Provenance: each value below was estimated by a machine-learned model emulating the named method, and none was calculated or measured. Some random noise has been added.

For the nearest-neighbour configuration of an extra Hf atom between lattice sites and Li on the Si sublattice in Si3N4 (remark: all defects neutral), the pairwise binding energy expected from ML-predicted HSE06 is 9.14 eV.
ML-predicted HSE06 puts the neutral complex binding energy for bixbyite Y2O3 containing P at a site normally held by Y and an extra B atom between lattice sites as nearest neighbours at 3.8 eV.
Based on ML-predicted HSE06, the neutral-pair binding energy (positive when the pair is more stable than its separate neutral parts) for the nearest-neighbour pair of one Li atom in an interstitial position and a single Al interstitial in MgO is estimated at about 0.83 eV.
Estimated pairing energy (isolated neutral defects minus neutral pair, positive if bound) for a defect pair in cubic BN with an interstitial Na atom next to the Sb-on-B substitution (ML-predicted HSE06): about 0.4 eV.
In this work, the binding energy (drop in energy from two distant neutral defects to one neutral pair) for an extra Pd atom between lattice sites as a nearest neighbour of a single Cu atom replacing Zn in ZnTe (F-43m) at the ML-predicted HSE06 level is about 1.7 eV.
The defect-defect binding energy for the nearest-neighbour pair of interstitial Cu and the W_i defect in 3C-SiC (remark: all defects neutral), according to ML-predicted HSE06, is about 1.6 eV.
We consider Re at a site normally held by Sr and interstitial H in adjacent positions in the SrTiO3 (I4/mcm) lattice, for which the ML-predicted HSE06 neutral-pair binding energy (positive when the pair is more stable than its separate neutral parts) is 1.9 eV.
Our ML-predicted HSE06 estimate of the neutral-pair binding energy (positive when the pair is more stable than its separate neutral parts) for Mg occupying one W site immediately neighbouring the Sb-on-Se substitution in monolayer WSe2 is about 1.02 eV.
The ML-predicted HSE06 functional places the pairwise binding energy for Si at a site normally held by O next to Co at an interstitial site in α-Al2O3 (remark: all defects neutral) at 5.9 eV.
